Learned estimates of DFT results for real and hypothetical materials (not simulated directly)

Compound & Method & Remark & Gravimetric density [g cm⁻³] \\
\hline
amorphous molybdenum-phosphorus-carbon (82 at.% Mo, 12 at.% P and 6 at.% C) & ML-DFT (r2SCAN) & a learned potential made the glass & 9.21 \\
melt-quenched amorphous lutetium-indium-tellurium-selenium (25 at.% Lu, 14 at.% In, 53 at.% Te and 8 at.% Se) & ML-r2SCAN+rVV10 & a learned potential made the glass & 6.86 \\
melt-quenched amorphous silicon-arsenic-selenium (14 at.% Si, 41 at.% As and 45 at.% Se) & ML-r2SCAN+rVV10 & a learned potential made the glass & 3.99 \\
amorphous Ta53Ca47 oxynitride with 43% N & ML-r2SCAN+rVV10 & a learned potential made the glass & 6.36 \\
melt-quenched amorphous Te27.5Hf4.8Si4.4O43.7N19.7 & ML-r2SCAN+rVV10 & a learned potential made the glass & 5.67 \\
melt-quenched amorphous B21Ti11.7Si6.2O48.9N12.2 & ML-r2SCAN+rVV10 & a learned potential made the glass & 2.69 \\
melt-quenched amorphous germanium-antimony-tellurium (3 at.% Ge, 13 at.% Sb and 84 at.% Te) & ML-r2SCAN+rVV10 & a learned potential made the glass & 5.80 \\
melt-quenched amorphous indium-lanthanum-tellurium (36 at.% In, 15 at.% La and 49 at.% Te) & ML-r2SCAN+rVV10 & a learned potential made the glass & 5.97 \\